{"formula": "(100) Rb8PuI6 surface", "sg": "Pm-3m, cubic", "xc": "ML-r²SCAN+rVV10", "surface energy [J/m^2]": 0.18}